Surrogate-model predictions

Calculations on migration of interstitial Zn in AlAs (space group F-43m) (zinc-blende, charge 0) with ML-r2SCAN yield an energy barrier for diffusion (excluding formation) of 0.84 eV.
With ML-HSE06, we obtain for the -2 state of S in interstitial configuration in SiC (space group F-43m) (3C) a long-range migration barrier of 1.84 eV.
With surrogate r2SCAN, we obtain for diffusing W interstitials, q = +3 in Al2O3 (space group C2/m) (θ-phase) a kinetic barrier to long-range diffusion of 1.6 eV.
With ML-predicted HSE06, we obtain for S on the O site paired with a O vacancy in the 0 charge state in rutile SnO2 a migration barrier of 3.15 eV.
Calculations on interstitially diffusing F carrying total charge -1 in SrTiO3 (tetragonal) with ML-predicted HSE06 yield an activation energy for migration of 1.04 eV.
With estimated r2SCAN, we obtain for Pd(i)^+2 in rhombohedral LaAlO3 a migration barrier of 2.34 eV.
With ML-predicted r2SCAN, we obtain for N(P) diffusing via V(P) carrying total charge +1 in GaP (zinc-blende) a kinetic barrier to long-range diffusion of 2.78 eV.
Calculations on the +3 state of diffusing Mo interstitials in In2O3 (space group Ia-3) (bixbyite) with surrogate r2SCAN yield a migration barrier of 1.64 eV.
With estimated r2SCAN, we obtain for B(i) [-1] in wurtzite GaN a migration enthalpy of 1.8 eV.
Calculations on the +3 state of the interstitial Ga atom in ZrO2 (tetragonal) with ML-predicted HSE06 yield a migration energy of 1.92 eV.
Calculations on the interstitial Y atom, q = +3 in Si (diamond-cubic) with ML-estimated r2SCAN yield a hopping barrier for long-range diffusion of 1.77 eV.
Calculations on the interstitial C atom in charge state +2 in cuprite Cu2O with estimated r2SCAN yield a kinetic barrier to long-range diffusion of 0.83 eV.
With ML-estimated r2SCAN, we obtain for F migration by the vacancy mechanism in CdTe (space group F-43m) (zinc-blende, on Te's site, paired with a vacancy of Te, charge +1) a migration barrier of 1.6 eV.
Calculations on Mo migration by the interstitial mechanism in BeO (space group P63mc) (wurtzite, charge +3) with ML-estimated HSE06 yield a migration barrier of 2.42 eV.
With ML-HSE06, we obtain for the 0 state of Co(i) in GeO2 (α-quartz) a rate-limiting migration barrier of 0.24 eV.
Calculations on interstitial Pt carrying total charge 0 in YOF (space group R-3m) (rhombohedral) with estimated r2SCAN yield a diffusion barrier of 1.41 eV.